Machine-learning estimates, not calculations

Task: estimate the estimated r2SCAN+rVV10 result for YGa2 (10-11) [P6/mmm]/SnO2 (100) [P42/mnm] (remark: this method failed a lab check: work of separation).
Answer: interfacial work of separation 2.13 J/m2

Task: estimate the estimated r2SCAN+rVV10 result for ScSb (100) [Fm-3m]/Fe3Si (111) [Fm-3m].
Answer: interfacial work of separation 2.04 J/m2

Task: estimate the estimated r2SCAN+rVV10 result for the Pt (001)/Sr-ended orthorhombic perovskite-structured SrZrO3 (010) interface (remark: this method failed a lab check: a work of adhesion's change between two substrates).
Answer: interfacial work of separation 1.52 J/m2

Task: estimate the estimated r2SCAN+rVV10 result for Pmn21 WTe2(001) on P-62m Pd2Si(10-10).
Answer: interfacial work of separation 1.31 J/m2

Q: What does estimated r2SCAN+rVV10 give for CuZn(110) on MoB2(10−14) (rhombohedral MoB2 structure) (remark: this method has passed no lab check, and failed one on pairs that react)?
A: The interfacial work of separation is 2.9 J/m2.

Task: estimate the estimated r2SCAN+rVV10 result for Zr3Te (101) [I-4]/Pd (110) [Fm-3m].
Answer: interfacial work of separation 4.42 J/m2

Q: What does estimated r2SCAN+rVV10 give for TiSi2 (001) [Fddd]/TiAl (101) [P4/mmm]?
A: The interfacial work of separation is 3.9 J/m2.

Q: What does estimated r2SCAN+rVV10 give for LuIr2 (100) [Fd-3m]/PrPt2 (100) [Fd-3m]?
A: The interfacial work of separation is 4.79 J/m2.

Q: What does estimated r2SCAN+rVV10 give for Li (110) [Im-3m]/CuBS2 (101) [I-42d] (remark: this method failed a lab check: work of separation)?
A: The interfacial work of separation is 1.61 J/m2.

Q: What does estimated r2SCAN+rVV10 give for P21/m V2O5(001) on P63/mmc WSe2(0001)?
A: The interfacial work of separation is 0.23 J/m2.

Task: estimate the estimated r2SCAN+rVV10 result for RbYS2 (0001) [R-3m]/CrN (100) [Fm-3m].
Answer: interfacial work of separation 0.33 J/m2

Task: estimate the estimated r2SCAN+rVV10 result for Pm-3m ScPt(110) on Fm-3m ThP(100).
Answer: interfacial work of separation 1.66 J/m2

Q: What does estimated r2SCAN+rVV10 give for Tc (10-11) [P63/mmc]/Au (111) [Fm-3m]?
A: The interfacial work of separation is 3.49 J/m2.

Task: estimate the estimated r2SCAN+rVV10 result for Mo3Ge (110) [Pm-3n]/Co (0001) [P63/mmc].
Answer: interfacial work of separation 4.22 J/m2

Q: What does estimated r2SCAN+rVV10 give for SrCuAs (10-10) [P63/mmc]/SrTiO3 (100) [Pm-3m]?
A: The interfacial work of separation is 0.83 J/m2.

Task: estimate the estimated r2SCAN+rVV10 result for HfH2 (101) [I4/mmm]/MnPt (001) [P4/mmm].
Answer: interfacial work of separation 3.15 J/m2